LuSi/CdS (10-10) Schottky junction by ML-r²SCAN with HSE06 band edges (remark: this method failed a lab check) => ΦBp 2.21 eV
V2Ga5/CdTe (001) Schottky junction by ML-r²SCAN with HSE06 band edges (remark: this method failed a lab check) => ΦBp 0.88 eV